Surrogate-model predictions

{"formula": "HfO2", "sg": "Pca21", "case": "migration of interstitial iodine, polar orthorhombic, charge -1", "xc": "estimated r2SCAN", "energy barrier for diffusion (excluding formation) [eV]": 1.14}
{"formula": "4H-SiC", "case": "F_Si-Si_C pair", "xc": "ML-estimated HSE06", "stabilization energy of the pair in F_Si(0) + Si_C(0) → F_Si–Si_C(0) [eV]": 2.73}